ML estimates for real and hypothetical materials (not first-principles results):

With ML-HSE06 + SOC, we obtain for the GaP/Al0.375Ga0.625As0.0625P0.9375 heterojunction (substrate: GaAs(001)) (remark: this method failed a lab check) a valence band step from Al0.375Ga0.625As0.0625P0.9375 to GaP of 0.21 eV.
Calculations on the In0.6875Ga0.3125As0.8125Sb0.1875/In0.75Al0.25As0.5625Sb0.4375 heterojunction (substrate: InP(001)) with ML-HSE06 + SOC (remark: this method failed a lab check) yield a valence band step from In0.75Al0.25As0.5625Sb0.4375 to In0.6875Ga0.3125As0.8125Sb0.1875 of -0.18 eV.
Calculations on the In0.4375Al0.5Ga0.0625P/Ga0.75Al0.25As heterojunction (substrate: GaAs(110)) with ML-HSE06 + SOC (remark: this method failed a lab check) yield a valence band step from Al0.25Ga0.75As to In0.4375Al0.5Ga0.0625P of -0.63 eV.
With ML-HSE06 + SOC, we obtain for the Ga0.5Al0.5As/In0.125Ga0.875As0.9375P0.0625 heterojunction (substrate: GaAs(001)) (remark: this method failed a lab check) a valence band step from In0.125Ga0.875As0.9375P0.0625 to Al0.5Ga0.5As of -0.32 eV.
With ML-HSE06 + SOC, we obtain for Si0.09375Ge0.90625/GaAs0.875P0.125 on Ge(110) (remark: this method failed a lab check) a valence band step from GaAs0.875P0.125 to Si0.09375Ge0.90625 of 0.58 eV.
Calculations on the Ge0.84375Si0.15625/Al0.0625Ga0.9375P0.6875Sb0.3125 heterojunction (substrate: GaAs(110)) with ML-HSE06 + SOC (remark: this method failed a lab check) yield a valence band step from Al0.0625Ga0.9375P0.6875Sb0.3125 to Si0.15625Ge0.84375 of 0.37 eV.
With ML-HSE06 + SOC, we obtain for the CdO/Al0.6875In0.3125N heterojunction (substrate: GaN(0001)) (remark: this method failed a lab check) a valence band step from In0.3125Al0.6875N to CdO of 0.44 eV.
With ML-HSE06 + SOC, we obtain for the Cd0.8125Mg0.1875S0.125Te0.875/CdTe heterojunction (substrate: CdTe(001)) (remark: this method failed a lab check) a valence band step from CdTe to Cd0.8125Mg0.1875S0.125Te0.875 of -0.13 eV.